According to ML-r²SCAN, HfLu on amorphous HfO2 (remark: a learned potential made the glass; this method failed a lab check) has an effective work function (EWF) of 3.34 eV.

At the ML-r²SCAN level, barium erbium niobate [I4/m] shows an electron band mass of 0.78 mₑ.

According to ML-r2SCAN with HSE06 band edges, the Rh₃Se₈/InP (110) interface (remark: this method failed a lab check) has a φ_Bn of 0.36 eV.

According to ML-HSE06 + spin-orbit coupling, the AlSb/Cd₀.₃₇₅Mg₀.₆₂₅S₀.₉₃₇₅Se₀.₀₆₂₅ heterojunction on GaSb(001) (remark: this method failed a lab check) has a valence-band offset (first layer minus the second layer) of 1.96 eV.